Estimated by a model fitted to DFT

Pnnm Pd2B(101) on P6/mmm BaAg5(0001) | ML-predicted r²SCAN+rVV10 | W<sub>sep</sub> 2.41 J/m2
film of rhombohedral AlF<sub>3</sub>(10-14) on B1 NaH(100) | ML-predicted r²SCAN+rVV10 | W<sub>sep</sub> 0.46 J/m2